Estimated by a model fitted to DFT

At the ML-estimated hybrid DFT (HSE06) level, the strontium–tungsten complex (SrHf–WHf) in ferroelectric orthorhombic hafnium oxide (remark: shallow levels aren't counted) shows a (6-/8-) defect level above the top of the valence band of 5.96 eV.